Neural-network predictions for real and hypothetical materials (not simulated directly):

ML-r²SCAN+rVV10 run on SrSnTe2 (R-3m) finished: magnetization M = 0.000 μB per atom
ML-r2SCAN run on Ba3AuC (Cmcm) finished: elastic constant C13 = 15 GPa
ML-r2SCAN run on Sr2CoAsN (P21) finished: maximum spin moment within an atomic sphere = 1.63 Bohr magnetons
ML-r2SCAN run on CaRuSn (P31) finished: ρλ product along the least favorable axis = 97 ×10⁻¹⁶ Ω m²
ML-r2SCAN run on Ra6Nb2O11 (P1) finished: r²SCAN energy gap without spin-orbit interaction = 3.46 eV
ML-r2SCAN run on BaPd2ZnSn (P4/nmm) finished: θ_Debye = 171 K
ML-r2SCAN run on RbCs4Ba3Sb4Hf4O24 (P-43m), V_O^× center finished: change in total cell magnetization due to one vacancy = -0.034 Bohr magnetons
ML-r2SCAN run on TiAuSn2 (P4/nmm) finished: cell volume per atom = 20.6 Å³ per atom
ML-r2SCAN run on Lu2O (Pn-3m) finished: magnetization M = 0.001 μB per atom
ML-r2SCAN run on Ca3Mg3Sr2 (P-62m) finished: imaginary part of the interband dielectric function at 0.5 eV = 82
ML-r2SCAN run on DyPdGa (Pnma) finished: DOS at the Fermi level (SOC included) = 0.529 per eV per atom
ML-r2SCAN run on rubidium magnesium hydride (P63/mmc), at 300 kelvin finished: phononic part of the thermal conductivity = 7.3 W/m-K
ML-r²SCAN+U and HSE06 run on Bi2CuCoO6 (P1) finished: maximum shear piezoelectric charge constant = 78 pC/N
ML-r2SCAN run on Sr2Ca(AsO4)2 (R-3m) finished: m_h* (DOS) = 7.8 m0
ML-r2SCAN run on Li2As2In (Cmcm) finished: total DOS at the Fermi energy = 0.220 per eV per atom
ML-PBEsol run on SmMn2Ge2 (P21/m) (remark: 4f moments left out) finished: magnetization M = 0.000 μB per atom
ML-r2SCAN run on Ti2SnZn6 (P6/mmm) finished: product of resistivity and electron mean free path along the most favourable axis = 12.9 ×10⁻¹⁶ Ω m²
ML-r2SCAN run on Ca4LaSc2AsO11 (Cm) finished: splitting of the top two valence bands = 0.061 eV
ML-r2SCAN run on Co2IrGa3 (P1) finished: B/G ratio = 2.32
ML-r²SCAN+U run on CoIrAsO6 (P-31c) finished: splitting between the top valence band and the next same-spin band = 0.008 eV
ML-HSE06 run on α-diterbium trisulfide, N_S center (remark: further charges may be stable; 4f levels left out) finished: donor level (+/0) below E_c = 0.62 eV
ML-r²SCAN+rVV10 run on V2Te (P4/nmm) finished: largest phonon band gap = 10 cm-1
ML-r²SCAN+rVV10 run on RbBeScSe3 (Cmcm), at 300 K finished: median mean free path (MFP) of heat-conducting phonons = 12.5 nm
ML-r²SCAN+rVV10 shifted to the HSE06 gap run on Sn8H4F4N2O (P-1) finished: RI (long-wavelength limit) = 2.39
ML-r²SCAN+U run on Ni11Mn2O13 (Immm) finished: m_h* (DOS) = 4.4 m0
ML-r²SCAN+U run on Ba3Al2WO9 (P-3m1) finished: conduction-band density-of-states effective mass = 2.34 m0
ML-r2SCAN run on Ti4Zn8PdPt3 (P-1) finished: imaginary part of the interband dielectric function at 3 eV = 13.6
ML-r2SCAN run on TiZr5Al2 (P42/mmc) finished: elastic constant C66 = 53.4 GPa
ML-r2SCAN run on HfTa23C12 (P3m1) finished: unscreened free-electron (Drude) plasma energy = 2.77 eV
ML-r2SCAN run on Pt2RuZnN (P1) finished: absorption cross section per unit volume of a small sphere in water from 400 to 700 nm = 15.0 μm²/μm³
ML-r²SCAN+rVV10 run on Ti18F17O3 (P-1) finished: cohesive energy per atom = 5.69 eV/atom
ML-r2SCAN run on Zr4RuPd3 (P4/mmm) finished: B/G ratio = 4.83